formula & symmetry & theory & 400–700 nm absorption cross section per volume of a sphere in water in the small-particle limit [μm²/μm³] \\
\hline
HfYB$_4$ & P6/mmm & ML-DFT (r2SCAN) & 12.8 \\